Approximate values from a learned model for real and hypothetical materials.

When La vacancy (Va_La) diffusion in lanthanum stannate (La₂Sn₂O₇) (P4̄n2) (ion charge: 3, path: the easiest) is calculated with ML-HSE06 on a learned potential's paths, the E_mig is 2.44 eV.

When K vacancy (Va_K) diffusion in KNaZnS₂ (Cmcm) (ion charge: 1, path: the easiest) is calculated with ML-r²SCAN+rVV10 on a learned potential's paths, the E_mig is 0.51 eV.

When migration of the Li interstitial in KLiMo₃O₁₀ (Pnma) (ion charge: 1, path: the easiest) is calculated with ML-r²SCAN on a learned potential's paths, the E_mig is 0.51 eV.

When F vacancy (Va_F) diffusion in Mg₃Zn₇F₂₀ (Cmmm) (ion charge: -1, path: the easiest) is calculated with ML-HSE06 on a learned potential's paths, the E_mig is 0.58 eV.

We ran ML-r²SCAN on a learned potential's paths on migration of the In interstitial in InTi₃N₅ (P1̄) (ion charge: 2, path: the easiest) and found that its E_mig is 0.93 eV.

We ran ML-r²SCAN on a learned potential's paths on O migration by the vacancy mechanism in HgSr3Ti4O12 (I4mm) (charge: -2, path: the easiest) and found that its E_mig is 0.52 eV.

When Ag vacancy (Va_Ag) diffusion in Ba₂Ag₂MnO₂Se₂ (I4/mmm) (ion charge: 1, path: the easiest) is calculated with ML-HSE06 on a learned potential's paths, the E_mig is 0.11 eV.

We ran ML-r²SCAN on a learned potential's paths on Cu vacancy (Va_Cu) diffusion in copper (Cu) (path: the easiest) and found that its E_mig is 0.80 eV.

We ran ML-HSE06 on a learned potential's paths on Ag vacancy (Va_Ag) diffusion in AgBiO₂ (R3̄m) (ion charge: 1, path: the easiest) and found that its E_mig is 0.63 eV.

We ran ML-r²SCAN on a learned potential's paths on migration of the O interstitial in La₃AlO₆ (R3̄) (ion charge: -2, path: the easiest) and found that its E_mig is 1.10 eV.

When Sr vacancy (Va_Sr) diffusion in orthorhombic perovskite SZO (Pnma) (ion charge: 2, path: the easiest) is calculated with ML-HSE06 on a learned potential's paths, the E_mig is 3.26 eV.

When Hf vacancy (Va_Hf) diffusion in Hf₂AuGa₂ (P4/mbm) (path: the easiest) is calculated with ML-r²SCAN on a learned potential's paths, the E_mig is 2.60 eV.

We ran ML-HSE06 on a learned potential's paths on Eu migration by the vacancy mechanism in Li2EuGeS4 (I-42m) (charge: 1, path: the easiest) and found that its E_mig is 1.79 eV.

When Se vacancy (Va_Se) diffusion in lead selenide (PbSe) (Pnma) (ion charge: -2, path: the easiest) is calculated with ML-r²SCAN+rVV10 on a learned potential's paths, the E_mig is 0.69 eV.

We ran ML-r²SCAN on a learned potential's paths on Sn vacancy (Va_Sn) diffusion in InSn₃ (P6/mmm) (path: the easiest) and found that its E_mig is 0.25 eV.

When migration of the Ge interstitial in Ge₂As₂Te₅ (P3̄m1) (ion charge: 3, path: the easiest) is calculated with ML-r²SCAN on a learned potential's paths, the E_mig is 0.79 eV.

We ran ML-r²SCAN on a learned potential's paths on migration of the Cs interstitial in Cs₇AsTe₂ (P2/m) (ion charge: 3, path: the easiest) and found that its E_mig is 0.27 eV.

When Ge vacancy (Va_Ge) diffusion in Hf₂Ge (I4/mcm) (path: the easiest) is calculated with ML-r²SCAN on a learned potential's paths, the E_mig is 1.68 eV.

When Ca migration by the interstitial mechanism in CaV2O6 (R-3) (charge: 2, path: the easiest) is calculated with ML-HSE06 on a learned potential's paths, the E_mig is 0.86 eV.

When Ru migration by the interstitial mechanism in RuGe (P213) (path: the easiest) is calculated with ML-r²SCAN on a learned potential's paths, the E_mig is 0.80 eV.

We ran ML-r²SCAN on a learned potential's paths on Ag migration by the interstitial mechanism in Ag2PdSnS4 (I-42m) (charge: 1, path: the easiest) and found that its E_mig is 0.14 eV.

When Pd vacancy (Va_Pd) diffusion in Tb₆PdSe₅ (C2/m) (path: the easiest) is calculated with ML-r²SCAN+rVV10 on a learned potential's paths, the E_mig is 2.52 eV.

We ran ML-r²SCAN+rVV10 on a learned potential's paths on Te vacancy (Va_Te) diffusion in Zr₃Te₄ (C2/m) (path: the easiest) and found that its E_mig is 1.50 eV.

When O vacancy (Va_O) diffusion in Sr₂InRuO₆ (R3̄) (ion charge: -2, path: the easiest) is calculated with ML-r²SCAN on a learned potential's paths, the E_mig is 0.89 eV.

We ran ML-r²SCAN+rVV10 on a learned potential's paths on Cd vacancy (Va_Cd) diffusion in MgCdTe₂ (P4̄m2) (ion charge: 2, path: the easiest) and found that its E_mig is 0.85 eV.

When Sn migration by the vacancy mechanism in Si2Sn3Ge3O10 (Pnma) (charge: 2, path: the easiest) is calculated with ML-HSE06 on a learned potential's paths, the E_mig is 1.11 eV.

When I migration by the vacancy mechanism in Li4H3IO3 (C2) (charge: 2, path: the easiest) is calculated with ML-r²SCAN on a learned potential's paths, the E_mig is 0.94 eV.

We ran ML-r²SCAN+U on a learned potential's paths on O vacancy (Va_O) diffusion in zinc aluminate (ZnAl₂O₄) (Imma) (ion charge: -2, path: the easiest) and found that its E_mig is 1.16 eV.

When Hf vacancy (Va_Hf) diffusion in Hf₂Th₃Ta₄Te₁₃ (Pmm2) (path: the easiest) is calculated with ML-r²SCAN+rVV10 on a learned potential's paths, the E_mig is 2.39 eV.

We ran ML-r²SCAN on a learned potential's paths on Ca vacancy (Va_Ca) diffusion in Ba₂Sr₄Ca₅ (C2/m) (path: the easiest) and found that its E_mig is 0.55 eV.

We ran ML-r²SCAN on a learned potential's paths on Ru vacancy (Va_Ru) diffusion in RuCa (P2₁3) (path: the easiest) and found that its E_mig is 1.54 eV.

When Be vacancy (Va_Be) diffusion in BeLu₂O₄ (Cmcm) (ion charge: 2, path: the easiest) is calculated with ML-r²SCAN on a learned potential's paths, the E_mig is 1.69 eV.